Predictions of a model fitted to DFT (not simulated directly)

ML-r²SCAN+rVV10 with HSE06 band edges run on ZrC(100)/1L-GeSe junction (remark: this method failed a lab check) finished: n-type SBH = 1.08 eV